Estimates from a network trained on simulations for materials that may not exist (not first-principles results):

formula  functional  remark  hole barrier from CdSe into CdSe₀.₇₅Te₀.₂₅ [eV]
CdSe/CdSeTe (25% Te) heterojunction (substrate: CdS₀.₁₂₅Se₀.₈₇₅(001))  ML-HSE06 + spin-orbit coupling  this method failed a lab check  -0.4